{"compound": "triclinic Sr2Ca3Al4As10Ir6", "space_group": "No. 1", "system": "temperature: 300", "method": "ML-r2SCAN+rVV10", "isotropic average of the lattice thermal conductivity tensor at 300 K without isotopic disorder (phonon Boltzmann equation, r2SCAN meta-GGA) [W/mK]": 1.44}
{"compound": "cubic RuPd6", "space_group": "No. 200", "method": "ML-r2SCAN", "E_form [eV atom⁻¹]": 0.10}
{"compound": "monoclinic BeAs2", "space_group": "No. 15", "system": "substitutional Sb on the As site (Sb_As)", "method": "ML-r2SCAN with HSE06 band edges", "remark": "further charges may be stable", "acceptor level (0/-) above Ev [eV]": 1.16}
{"compound": "hexagonal WV2", "space_group": "No. 194", "method": "ML-r2SCAN, quasi-harmonic to first order", "αV/3 at 300 K (r2SCAN) [ppm/°C]": 5.2}
{"compound": "monoclinic Ca2AlTaO6", "space_group": "No. 12", "method": "ML-r2SCAN", "predicted band-gap energy [eV]": 4.51}
{"compound": "orthorhombic Hf2InO6", "space_group": "No. 65", "system": "(010) slab", "method": "ML-r2SCAN", "E_surf [J/m2]": 0.83}
{"compound": "Pt5Ga3 on an InAlP2(001) substrate", "method": "ML-r2SCAN", "interface energy per unit area [J/m2]": 0.44}
{"compound": "tetragonal BaY2Sn2", "space_group": "No. 129", "method": "ML-r2SCAN", "electrical resistivity at 300 K [uOhm cm]": 93}
{"compound": "amorphous Cu46La24Si16Ti14 oxide", "method": "ML-r2SCAN+rVV10", "remark": "a learned potential made the glass", "Young's modulus E [GPa]": 81}
{"compound": "1L-SnS2 on a Ti3C2Cl2 electrode", "method": "ML-r2SCAN+rVV10", "work per unit area to rigidly separate the interface [J/m2]": 0.23}
{"compound": "Ca2BN2Cl", "space_group": "R-3m", "system": "at 300 K", "method": "ML-r2SCAN+rVV10", "lattice contribution to thermal conductivity in the isotopically pure limit [W/mK]": 8.5}
{"compound": "rhombohedral HfScNb4Tc4", "space_group": "No. 166", "method": "ML-r2SCAN", "predicted band-gap energy [eV]": 0.00}
{"compound": "monoclinic K2Zr2SnSe6", "space_group": "No. 12", "method": "ML-r2SCAN+rVV10", "valence-band hole effective mass [mₑ]": 0.78}
{"compound": "tetragonal Ta3Nb4Ga", "space_group": "No. 123", "method": "ML-r2SCAN", "plasma frequency ωp [eV]": 5.02}
{"compound": "amorphous B23Mo77", "method": "ML-r2SCAN", "remark": "a learned potential made the glass", "energy of formation ΔEf [eV atom⁻¹]": 0.09}
{"compound": "orthorhombic NaHfF5", "space_group": "No. 64", "method": "ML-r2SCAN", "remark": "without LO-TO splitting", "highest Γ-point phonon frequency [cm-1]": 613}
{"compound": "amorphous Ge0.7Hf0.3O2 on GaN", "method": "ML-r2SCAN with hybrid band edges", "remark": "a learned potential made the glass; this method failed a lab check", "Ec(Ge0.7Hf0.3O2) - Ec(GaN) [eV]": 1.36}
{"compound": "Sc2S", "space_group": "R-3m", "method": "ML-r2SCAN", "bulk modulus [GPa]": 76}
{"compound": "InP(110)/Cu3TaS4(110) stack", "method": "ML-r2SCAN+rVV10 with HSE06 band edges", "Ev(InP) - Ev(Cu3TaS4) [eV]": 0.30}
{"compound": "hexagonal titanium (Ti)", "space_group": "No. 194", "system": "dilute solid solution of rhodium", "method": "ML-r2SCAN", "heat of solution ΔH_sol from the pure element [eV]": -0.89}
{"compound": "Ca2Si(011)/PtF4(110) stack", "method": "ML-r2SCAN+rVV10 with HSE06 band edges", "Ev(Ca2Si) - Ev(PtF4) [eV]": 2.09}
{"compound": "TbMg(110) on top of LaAsTe(001)", "method": "ML-r2SCAN+rVV10 with HSE06 band edges", "remark": "this method failed a lab check; 4f levels left out", "electron barrier height [eV]": -0.12}
{"compound": "Co8Pa", "space_group": "I4/mmm", "method": "ML-r2SCAN", "remark": "without LO-TO splitting", "highest Γ-point phonon frequency [cm-1]": 284}
{"compound": "cubic NbPdRuZn", "space_group": "No. 216", "method": "ML-r2SCAN", "predicted band-gap energy [eV]": 0.00}